Estimates, from a fitted model

# ML-estimated energy of formation [eV/at.]; ML-estimated Debye temperature θ_D [kelvins]; ML-estimated heat conductivity [W/(m K)]; ML-estimated melting point [K]; ML-estimated average atomic volume [Å³/atom]
RbLuBr4 = -2.12, 120, 0.73, 975, 35.6
AsCO3 [Pnma, No. 62] = -1.25, 260, 2.93, 510, 14.14
Cu8SnTe6 = -0.17, 200, 1.09, 1116, 22.3
BaLi3Cr3H11O17 = -1.59, 340, 1.74, 691, 11.04
Fe2Se3 = -0.35, 210, 3.04, 1050, 18.20
Fe5In3S12 = -0.62, 260, 3.87, 1208, 20.9
CoH4(FS)2 = -0.97, 300, 2.31, 509, 12.27
Ca2Br3Cl = -2.47, 190, 1.69, 1024, 31.4